A fitted model's guesses for materials that may not exist (not simulated directly):

[ML-r2SCAN+rVV10] BaCdCl4 in Pbcn, No. 60, absolute temperature 300 K: 100 × κC/(κP + κC) = 30.1